formula  symmetry  method  result
HfZrSc4Zn6O16  Imm2  ML-HSE06  estimated band gap 4.4 eV
ZnTiO3 (0001) (R-3) covered by ZrS2 (0001) (P-3m1)  -  ML-r2SCAN+rVV10 with HSE06 band edges  valence band step from the substrate to the film -0.1 eV